Surrogate-model predictions

Task: estimate the ML-predicted HSE result for As on Al's site next to a vacancy of Al in wurtzite AlN [P63mc] (remark: shallow levels aren't counted).
Answer: (−/3−) CTL above the VBM 4.64 eV

Task: estimate the ML-estimated HSE result for Se on O's site next to Ti on Ge's site in α-quartz GeO2 [P3121].
Answer: pair binding energy ((Se_O-Ti_Ge)^3+ from Se_O^2+ + Ti_Ge^+, positive if bound) 1 eV

Q: What does ML-predicted HSE give for Cl at the As position adjacent to W at the Ga position (Cl_As–W_Ga) in cubic GaAs (remark: shallow levels aren't counted)?
A: The (+/0) CTL above the VBM is 1.15 eV.

Task: estimate the ML-HSE result for C at the O position adjacent to N at the O position (C_O–N_O) in β-Ga2O3 [C2/m, monoclinic] (remark: shallow levels aren't counted).
Answer: (5+/4+) CTL above the VBM 0.65 eV

Task: estimate the ML-estimated HSE result for Cl on S's site next to Se on S's site in zinc-blende ZnS [F-43m].
Answer: pair binding energy (n-type limit, E_F = E_c, positive if bound) 0.02 eV

Q: What does estimated r²SCAN give for diffusion of interstitial Ga in trigonal SiO2 [P3221, trigonal] (α-quartz, q = +3)?
A: The migration barrier is 0.2 eV.

Q: What does ML-HSE give for N at the As position adjacent to an interstitial H atom (N_As–H_i) in CuAu-I ordered In0.5Ga0.5As [P-4m2, tetragonal] (ordered alloy structure)?
A: The pair binding energy ((N_As-H_i)^+ from N_As^0 + H_i^+, positive if bound) is 1.2 eV.

Task: estimate the ML-estimated HSE result for N at the O position adjacent to Nb at the Si position (N_O–Nb_Si) in hafnon (HfSiO4).
Answer: pair binding energy ((N_O-Nb_Si)^+ from N_O^0 + Nb_Si^+, positive if bound) 0.27 eV

Q: What does ML-estimated HSE give for Al at the C position adjacent to an interstitial K atom (Al_C–K_i) in 3C-SiC?
A: The pair binding energy (neutral defects, positive if bound) is 1.78 eV.

Task: estimate the estimated r²SCAN result for diffusion of interstitial Zr in hexagonal GaN [P63mc, hexagonal] (wurtzite, q = +2).
Answer: migration barrier 1.8 eV

Q: What does surrogate HSE give for Ni at the Zr position adjacent to Ti at the Zr position (Ni_Zr–Ti_Zr) in monoclinic ZrO2?
A: The pair binding energy ((Ni_Zr-Ti_Zr)^2+ from Ni_Zr^+ + Ti_Zr^+, positive if bound) is 0.15 eV.

Q: What does ML-predicted HSE give for Mo at the Be position adjacent to Y at the Be position (Mo_Be–Y_Be) in wurtzite BeO [P63mc, hexagonal]?
A: The pair binding energy (E_F = E_v + E_g/2, positive if bound) is -0.36 eV.

Task: estimate the ML-estimated HSE result for Be at the Si position adjacent to C at the N position (Be_Si–C_N) in β-Si3N4.
Answer: pair binding energy ((Be_Si-C_N)^2- from Be_Si^2- + C_N^0, positive if bound) -0.06 eV

Q: What does surrogate HSE give for an interstitial Cr atom adjacent to an interstitial Na atom (Cr_i–Na_i) in 2H-WS2 [P63/mmc, hexagonal] (remark: shallow levels aren't counted)?
A: The (2+/+) CTL above the VBM is 0.79 eV.

Task: estimate the estimated HSE result for C at the Al position adjacent to W at the Al position (C_Al–W_Al) in rhombohedral perovskite LaAlO3 (remark: shallow levels aren't counted).
Answer: (2−/3−) CTL above the VBM 5.19 eV

Q: What does estimated r²SCAN give for vacancy-mediated C diffusion on the O sublattice in hexagonal ZnO [P63mc, hexagonal] (wurtzite, q = -2)?
A: The migration barrier is 2.73 eV.

Q: What does estimated HSE give for B on In's site next to O on P's site in zinc-blende InP [F-43m]?
A: The pair binding energy ((B_In-O_P)^+ from B_In^0 + O_P^+, positive if bound) is 0.44 eV.

Q: What does estimated r²SCAN give for vacancy-mediated Te diffusion on the O sublattice in rhombohedral LiTaO3 [R3c, rhombohedral] (rhombohedral, q = 0)?
A: The migration barrier is 4.01 eV.

Q: What does ML-predicted HSE give for Ga on S's site next to Lu on Mo's site in 2H-MoS2 [P63/mmc] (remark: shallow levels aren't counted)?
A: The (0/−) CTL above the VBM is 0.87 eV.

Task: estimate the estimated r²SCAN result for Br migration by the interstitial mechanism in CaF2 [Fm-3m] (fluorite-type, charge -1).
Answer: migration barrier 0.76 eV

Task: estimate the ML-predicted HSE result for Cd at the Hf position adjacent to an interstitial H atom (Cd_Hf–H_i) in monoclinic HfO2 (remark: shallow levels aren't counted).
Answer: (0/−) CTL below the CBM 4.8 eV

Q: What does estimated HSE give for an interstitial Co atom adjacent to an interstitial H atom (Co_i–H_i) in A-type La2O3?
A: The pair binding energy ((Co_i-H_i)^3+ from Co_i^2+ + H_i^+, positive if bound) is -0.14 eV.

Task: estimate the ML-predicted HSE result for an interstitial Mn atom adjacent to an interstitial vanadium atom in diamond cubic Si.
Answer: pair binding energy (n-type limit, E_F = E_c, positive if bound) 1.29 eV

Task: estimate the ML-r²SCAN result for diffusion of interstitial Fe in cubic In2O3 [Ia-3, cubic] (bixbyite, q = +4).
Answer: migration barrier 1.23 eV

Q: What does ML-estimated HSE give for La at the Hf position adjacent to a Zr vacancy defect (La_Hf–Vac_Zr) in monoclinic ordered Hf0.5Zr0.5O2 [Pc, monoclinic] (ordered alloy structure) (remark: shallow levels aren't counted)?
A: The (2−/3−) CTL above the VBM is 1.91 eV.

Q: What does ML-predicted HSE give for interstitial Co next to interstitial Mn in C [Fd-3m]?
A: The pair binding energy ((Co_i-Mn_i)^+ from Co_i^0 + Mn_i^+, positive if bound) is 1.81 eV.

Task: estimate the surrogate HSE result for Nb on Al's site next to a vacancy of O in alpha-Al2O3 [R-3c] (remark: shallow levels aren't counted).
Answer: (+/0) CTL above the VBM 5.14 eV

Task: estimate the ML-HSE result for an interstitial Cu atom adjacent to an interstitial K atom (Cu_i–K_i) in rock-salt MgO (remark: shallow levels aren't counted).
Answer: (2+/0) CTL above the VBM 5.32 eV

Q: What does ML-estimated r²SCAN give for diffusion of interstitial Pd in orthorhombic YF3 [Pnma, orthorhombic] (orthorhombic, q = 0)?
A: The migration barrier is 0.8 eV.

Task: estimate the surrogate HSE result for In on Ti's site next to Si on O's site in anatase TiO2 [I41/amd].
Answer: pair binding energy ((In_Ti-Si_O)^5+ from In_Ti^- + Si_O^6+, positive if bound) 0.98 eV

Q: What does ML-predicted HSE give for Nb at the Zn position adjacent to Zr at the Ga position (Nb_Zn–Zr_Ga) in monoclinic InGaZnO4 [P2/m, monoclinic] (ordered alloy structure)?
A: The pair binding energy ((Nb_Zn-Zr_Ga)^4+ from Nb_Zn^3+ + Zr_Ga^+, positive if bound) is -0.66 eV.

Q: What does surrogate HSE give for Be at the Y position adjacent to Be at the Y position (Be_Y–Be_Y) in bixbyite Y2O3?
A: The pair binding energy (n-type limit, E_F = E_c, positive if bound) is -0.17 eV.